| formula | theory | remark | material density [g/cm³] |
|---|---|---|---|
| amorphous Si77Ni23 oxynitride with 39% N | ML-r2SCAN+rVV10 | a learned potential made the glass | 3.03 |
| amorphous Ni85Si15 alloy | ML-DFT-r2SCAN | a learned potential made the glass | 8.35 |
| a-Mg0.5Si0.5O0.766N0.49 | ML-r2SCAN+rVV10 | a learned potential made the glass | 2.88 |
| amorphous Co64Sc17B19 alloy | ML-DFT-r2SCAN | a learned potential made the glass | 6.83 |
| amorphous Zn67Ge13In10Ni10 oxide | ML-r2SCAN+rVV10 | a learned potential made the glass | 5.56 |
| a-Ge22Sb36Se42 | ML-r2SCAN+rVV10 | a learned potential made the glass | 5.25 |
| amorphous Hf74Al18La8 oxynitride with 40% N | ML-r2SCAN+rVV10 | a learned potential made the glass | 8.67 |
| amorphous Sb61S23Ti16 | ML-r2SCAN+rVV10 | a learned potential made the glass | 5.26 |
| amorphous Fe57W10B33 alloy | ML-DFT-r2SCAN | a learned potential made the glass | 8.89 |
| amorphous 68.7ZrO2·28.7HfO2·2.6La2O3 | ML-r2SCAN+rVV10 | a learned potential made the glass | 6.66 |
| a-Ge26Sb36Se38 | ML-r2SCAN+rVV10 | a learned potential made the glass | 5.29 |
| amorphous Ta65Al25Hf10 oxide | ML-r2SCAN+rVV10 | a learned potential made the glass | 6.96 |